compound & symmetry & system & functional & remark & result \\
\hline
tetragonal Be1 F5 K1 Rb2 & P4/mmm, tetragonal & - & ML-r2SCAN & - & effective mass of electrons 0.58 m_0 \\
trigonal Al2 Cd2 S5 & P-3m1, trigonal & - & ML-r2SCAN & - & elastic shear modulus 16.6 GPa \\
Sc3TiZnRhO4 & R3 & neutral O vacancy, O-rich & ML-r2SCAN & - & E_form 6.04 eV \\
single-layer WSi2N4/HfN(100) interface & - & - & ML-r2SCAN+rVV10 with HSE06 band edges & this method failed a lab check & electron Schottky barrier -0.02 eV \\
CaZrO3(100) [Pnma]/4H SiC(11-20) heterojunction & - & - & ML-r2SCAN+rVV10 with HSE06 band edges & - & VBO (CaZrO3 relative to SiC) -2.94 eV \\
amorphous SiO2/HfO2 stack with an oxide layer whose cations are 75% vanadium and 25% germanium & - & - & ML-r2SCAN & a learned potential made the glass; this method failed a lab check; the HfO2 is largely crystalline & ΔVth -0.189 V \\
Ga2AsSb(110) covered by PtSn & - & - & ML-r2SCAN & - & specific interfacial energy 0.52 J/m2 \\
gallium-germanium-arsenic-selenium glass (9 at.% Ga, 26 at.% Ge, 15 at.% As and 50 at.% Se) & - & - & ML-r2SCAN+D3 & a learned potential made the glass & predicted band gap Eg excluding band-tail states 1.56 eV \\
triclinic C2 Ca1 Fe1 O6 & P-1, triclinic & - & ML-r2SCAN+U & - & effective mass of a hole (m*h) 21.3 m_0 \\
orthorhombic La2 Ni1 O5 Ra1 & Immm, orthorhombic & - & ML-r2SCAN+U & - & effective mass of electrons 0.86 m_0 \\
(001) tetragonal Cr1 Si1 Tb1 surface & P4/nmm, tetragonal & - & ML-r2SCAN & - & work function φ 2.72 eV \\
AgAlS2(101) [I-42d]/La2Hf2O7(110) [Fd-3m] heterojunction & - & - & ML-r2SCAN+rVV10 with HSE06 band edges & - & VBO (AgAlS2 relative to La2Hf2O7) 1.53 eV \\
tetragonal Al2 La2 O7 Sr1 & I4/mmm, tetragonal & V_Sr^{×} defect, Sr-rich & ML-r2SCAN & - & E_form 9.42 eV \\
crystalline HfZr gate electrode on amorphous HfSiO4 & - & - & ML-r2SCAN & a learned potential made the glass; this method failed a lab check & effective metal work function 3.91 eV \\
amorphous Sr0.9Ti0.1O1.1/Ge gate stack & - & - & ML-r2SCAN with hybrid band edges & a learned potential made the glass; this method failed a lab check & CBO (Sr0.9Ti0.1O1.1 relative to Ge) 1.99 eV \\
Li3BaMnN3 & R-3 & - & ML-r2SCAN & - & effective mass of electrons 3.1 m_0 \\